# Output of a DFT surrogate for materials that may not exist (not first-principles results)

ML-r2SCAN+rVV10 with HSE06 band edges predicts that Ga-site Mn (MnGa) in Al₄GaSb₅ (Imm2) (in the growth that favours it most) (remark: further charges may be stable) has a formation energy with Fermi level in mid gap of 0.38 eV.
ML-r2SCAN+rVV10 with HSE06 band edges predicts that a Cs vacancy defect (VCs) in CsErMgTe₃ (Cmcm) (in the growth that favours it most) (remark: further charges may be stable) has a formation energy with Fermi level in mid gap of 0.09 eV.
ML-r2SCAN with HSE06 band edges predicts that S-site F (FS) in BaEr₂S₅Zn (I4/mcm) (in the growth that favours it most) (remark: further charges may be stable) has a formation energy with Fermi level in mid gap of 0.18 eV.
ML-r2SCAN with HSE06 band edges gives In on the Al site (InAl) in AlIn₂P₃ (Cc) (in the growth that favours it most) (remark: further charges may be stable) a formation energy with Fermi level in mid gap of 0.01 eV.
ML-r2SCAN with HSE06 band edges predicts that As on Se's site in Cu2ZnGeSe2S2 (Pmn21) (in the growth that favours it most) (remark: further charges may be stable) has a formation energy with Fermi level in mid gap of 0.87 eV.
an ML model of the study of a defect (r2SCAN+rVV10, against HSE06's band edges) predicts that interstitial Ca in GaTe (C2/m) (remark: further charges may be stable) has a defect's formation energy in mid-gap, under the growth that favours it of 2.17 eV.
ML-r2SCAN with HSE06 band edges gives O-site F (FO) in O₂Ti (P4₂/mnm) (in the growth that favours it most) (remark: further charges may be stable) a formation energy with Fermi level in mid gap of -1.27 eV.
an ML model of the study of a defect (r2SCAN, against HSE06's band edges, with one trapped carrier's self-interaction removed) gives interstitial H in MgMoO4 (P2/c) (remark: further charges may be stable) a defect's formation energy in mid-gap, under the growth that favours it of -0.57 eV.
ML-r2SCAN with HSE06 band edges predicts that Mo-site Ta (TaMo) in majindeite (Mg₂Mo₃O₈) (in the growth that favours it most) (remark: further charges may be stable) has a formation energy with Fermi level in mid gap of 1.19 eV.
ML-r2SCAN with HSE06 band edges predicts that Se-site C (CSe) in Ag₂La₂O₂SeTe (P4mm) (in the growth that favours it most) (remark: further charges may be stable) has a formation energy with Fermi level in mid gap of 5.46 eV.
ML-r2SCAN+rVV10 with HSE06 band edges predicts that La-site Ta (TaLa) in CuLaS₂ (P3m1) (in the growth that favours it most) (remark: further charges may be stable) has a formation energy with Fermi level in mid gap of 1.99 eV.
ML-r2SCAN+rVV10 with HSE06 band edges predicts that Ga-site Si (SiGa) in AgGaTe₃Zn (Cm) (in the growth that favours it most) (remark: further charges may be stable) has a formation energy with Fermi level in mid gap of 0.85 eV.
an ML model of the study of a defect (r2SCAN, against HSE06's band edges) gives O-site N (NO) in spinel O₄Sc₂Zn (remark: further charges may be stable) a defect's formation energy in mid-gap, under the growth that favours it of 2.84 eV.
ML-r2SCAN with HSE06 band edges predicts that an interstitial Fe atom (Feᵢ) in Cu₂S₂Se₂SiZn (C2) (in the growth that favours it most) (remark: further charges may be stable) has a formation energy with Fermi level in mid gap of 2.82 eV.
ML-r2SCAN with HSE06 band edges predicts that Ca-site Li (LiCa) in Al₃Ca₃NbO₁₄Si₂ (P321) (in the growth that favours it most) (remark: further charges may be stable) has a formation energy with Fermi level in mid gap of 1.18 eV.
ML-r2SCAN with HSE06 band edges predicts that interstitial Li in LiGaGe (F-43m) (in the growth that favours it most) (remark: further charges may be stable) has a formation energy with Fermi level in mid gap of 1.01 eV.
ML-r2SCAN with HSE06 band edges gives O-site La (LaO) in Cs₂O₂Zn (P2₁/c) (in the growth that favours it most) (remark: further charges may be stable) a formation energy with Fermi level in mid gap of 4.03 eV.
ML-r2SCAN with HSE06 band edges predicts that As-site Se (SeAs) in As₂Mg (I4₁22) (in the growth that favours it most) (remark: further charges may be stable) has a formation energy with Fermi level in mid gap of 1.43 eV.
ML-r2SCAN+rVV10 with HSE06 band edges predicts that a K vacancy defect (VK) in K₃P (P6₃/mmc) (in the growth that favours it most) (remark: further charges may be stable) has a formation energy with Fermi level in mid gap of 0.72 eV.
ML-r2SCAN with HSE06 band edges gives Ba on the La site (BaLa) in BaLa₂O₅Te (Pc) (in the growth that favours it most) (remark: further charges may be stable) a formation energy with Fermi level in mid gap of -0.41 eV.
an ML model of the study of a defect (r2SCAN+rVV10, against HSE06's band edges) predicts that Bi-site Sr (SrBi) in BiSb₇Te₁₂ (C2/m) (remark: further charges may be stable) has a defect's formation energy in mid-gap, under the growth that favours it of 0.23 eV.
ML-r2SCAN with HSE06 band edges gives In-site Mn (MnIn) in GeInO₆Sb (P321) (in the growth that favours it most) (remark: further charges may be stable) a formation energy with Fermi level in mid gap of 0.02 eV.
an ML model of the study of a defect (r2SCAN+rVV10, against HSE06's band edges) gives Y on the Te site (YTe) in RbTe₂Y (P6₃/mmc) (remark: further charges may be stable) a defect's formation energy in mid-gap, under the growth that favours it of 2.53 eV.
an ML model of the study of a defect (r2SCAN, against HSE06's band edges) predicts that O-site P (PO) in BaO₁₃Ti₆ (P1̄) (remark: further charges may be stable) has a defect's formation energy in mid-gap, under the growth that favours it of -0.25 eV.
an ML model of the study of a defect (r2SCAN, against HSE06's band edges) gives As-site Sn (SnAs) in AsCrS (P2₁3) (remark: further charges may be stable) a defect's formation energy in mid-gap, under the growth that favours it of 1.22 eV.
ML-r2SCAN with HSE06 band edges gives As-site C (C(As)) in AsRuV (F4̄3m) (in the growth that favours it most) (remark: further charges may be stable) a formation energy with Fermi level in mid gap of 4.59 eV.
an ML model of the study of a defect (r2SCAN, against HSE06's band edges, with one trapped carrier's self-interaction removed) predicts that Sc-site Co (CoSc) in AlGaO₆Sc₂ (R3̄) (remark: further charges may be stable) has a defect's formation energy in mid-gap, under the growth that favours it of 0.41 eV.
ML-r2SCAN+rVV10 with HSE06 band edges predicts that an Al vacancy defect (VAl) in AlPSiSr₂ (P2₁/m) (in the growth that favours it most) (remark: further charges may be stable) has a formation energy with Fermi level in mid gap of 1.17 eV.
ML-r2SCAN+rVV10 with HSE06 band edges gives Dy-site Tm (TmDy) in CsDyS₂ (R3̄m) (in the growth that favours it most) (remark: further charges may be stable) a formation energy with Fermi level in mid gap of 0.02 eV.
ML-r2SCAN+rVV10 with HSE06 band edges predicts that Gd on P's site in Na2GdYP4S12 (P-1) (in the growth that favours it most) (remark: further charges may be stable) has a formation energy with Fermi level in mid gap of 2.17 eV.
ML-r2SCAN with HSE06 band edges predicts that a W vacancy defect (VW) in orthorhombic Lu₂O₁₂W₃ (in the growth that favours it most) (remark: further charges may be stable) has a formation energy with Fermi level in mid gap of 6.93 eV.
ML-r2SCAN with HSE06 band edges predicts that Sr vacancy in RaSr2PbTe4 (Pmmm) (in the growth that favours it most) (remark: further charges may be stable) has a formation energy with Fermi level in mid gap of 0.48 eV.